Estimated by a model fitted to DFT

Crystal	Case	Functional	E$_{bind}$ for neutral pair from neutral constituents (positive = bound) [eV]
diamond (C)	K–vacancy complex ($\mathrm{K_{i}}$–$\mathrm{V_{C}}$)	ML-estimated HSE06 hybrid DFT	7.76